Machine-learning estimates, not calculations

At the ML-HSE06 level, Ge on Si's site next to Sr on Si's site in α-quartz SiO2 (space group P3221) shows a pairing energy (> 0 is attractive) for (Ge_Si–Sr_Si)²⁺ from Ge_Si⁰ + Sr_Si²⁺ of 0.29 eV.
According to estimated HSE06, cadmium incorporated on the aluminum sublattice next to lanthanum incorporated on the aluminum sublattice in 2H-AlN has a pairing energy (> 0 is attractive) for Fermi energy at the conduction band edge of 0.01 eV.
According to ML-HSE06, a substitutional boron atom next to a carbon interstitial in diamond-cubic Ge (space group Fd-3m, no. 227) has a pairing energy (> 0 is attractive) for (B_Ge–C_i)⁻ from B_Ge⁻ + C_i⁰ of 0.95 eV.
According to estimated HSE06, hafnium incorporated on the gallium sublattice next to sodium incorporated on the gallium sublattice in cubic GaP has a pairing energy (> 0 is attractive) for (Hf_Ga–Na_Ga)⁰ from Hf_Ga⁺ + Na_Ga⁻ of 0.5 eV.
According to ML-predicted HSE06, lutetium incorporated on the zinc sublattice next to tin incorporated on the zinc sublattice in wurtzite ZnO (space group P6_3mc, no. 186) has a pairing energy (> 0 is attractive) for Fermi energy at the valence band edge of -0.86 eV.
At the ML-predicted HSE06 level, Nb on Al's site next to Zn on Al's site in α-Al2O3 (space group R-3c) shows a pairing energy (> 0 is attractive) for (Nb_Al–Zn_Al)⁺ from Nb_Al²⁺ + Zn_Al⁻ of 1.12 eV.
At the ML-HSE06 level, magnesium incorporated on the hafnium sublattice next to silicon incorporated on the oxygen sublattice in monoclinic HfO2 (space group P2_1/c, no. 14) shows a pairing energy (> 0 is attractive) for (Mg_Hf–Si_O)⁴⁺ from Mg_Hf²⁻ + Si_O⁶⁺ of 4.28 eV.
According to ML-estimated HSE06, silicon incorporated on the lanthanum sublattice next to strontium incorporated on the lanthanum sublattice in rhombohedral perovskite LaAlO3 has a pairing energy (> 0 is attractive) for (Si_La–Sr_La)²⁺ from Si_La²⁺ + Sr_La⁰ of 0.44 eV.
According to estimated HSE06, a substitutional boron atom next to a monovacancy in C (space group Fd-3m, no. 227) has a pairing energy (> 0 is attractive) for (B_C–V_C)⁻ from B_C⁻ + V_C⁰ of 2.33 eV.
At the ML-estimated HSE06 level, silver incorporated on the silicon sublattice next to scandium incorporated on the silicon sublattice in sinoite (Si2N2O) shows a pairing energy (> 0 is attractive) for (Ag_Si–Sc_Si)⁻ from Ag_Si⁰ + Sc_Si⁻ of 0.57 eV.
At the estimated HSE06 level, bromine incorporated on the tellurium sublattice next to hafnium incorporated on the cadmium sublattice in sphalerite-type CdTe shows a pairing energy (> 0 is attractive) for (Br_Te–Hf_Cd)⁺ from Br_Te⁺ + Hf_Cd⁰ of 0.37 eV.
According to ML-predicted HSE06, aluminum incorporated on the zinc sublattice next to carbon incorporated on the selenium sublattice in cubic ZnSe has a pairing energy (> 0 is attractive) for Fermi energy at the conduction band edge of 1.32 eV.
At the surrogate HSE06 level, scandium incorporated on the molybdenum sublattice next to a vanadium interstitial in molybdenite (MoS2) (space group P6_3/mmc, no. 194) shows a pairing energy (> 0 is attractive) for (Sc_Mo–vanadium_i)⁰ from Sc_Mo²⁻ + vanadium_i²⁺ of 2.04 eV.
At the estimated HSE06 level, tin incorporated on the gallium sublattice next to a lithium interstitial in zinc-blende GaAs (space group F-43m, no. 216) shows a pairing energy (> 0 is attractive) for (Sn_Ga–Li_i)²⁺ from Sn_Ga⁺ + Li_i⁺ of -0.32 eV.
According to ML-predicted HSE06, fluorine incorporated on the nitrogen sublattice next to a beryllium interstitial in wurtzite GaN has a pairing energy (> 0 is attractive) for (F_N–Be_i)²⁺ from F_N⁰ + Be_i²⁺ of 0.7 eV.
At the ML-HSE06 level, a substitutional silver atom next to a substitutional boron atom in diamond cubic Si (space group Fd-3m, no. 227) shows a pairing energy (> 0 is attractive) for neutral pair from neutral constituents of 0.8 eV.